ML estimates for real and hypothetical materials

When Sb2RuPt2Se9 (space group C2/m) is calculated with ML-r2SCAN+rVV10, the predicted E_gap is 0.00 eV. When the (100) surface of TaSc7 (space group Immm) is calculated with ML-r2SCAN meta-GGA, the work function Φ is 3.17 eV. We ran ML-r2SCAN+rVV10 on glassy Ta19.7Ti6.1Ge2.7Y1.8O69.7 (remark: a learned potential made the glass) and found that its Young's modulus E is 94 GPa. We ran ML-r2SCAN+rVV10 on amorphous Hf61H33N6 at 1.439 g/cm³ (remark: a learned potential made the glass) and found that its Young's modulus E is 90 GPa.